Machine-learning estimates, not calculations

At the ML-estimated HSE06 level, the zinc-carbon pair (Zn_In–C_i) in bixbyite In2O3 [Ia-3] shows a binding energy (positive if they attract) (Zn_In(-1) + C_i(+2) → Zn_In–C_i(+1)) of 1.87 eV.
At the estimated HSE06 level, the boron-carbon pair (B_Hf–C_O) in m-HfO2 shows a binding energy (positive if they attract) (B_Hf(-1) + C_O(-2) → B_Hf–C_O(-3)) of 0.61 eV.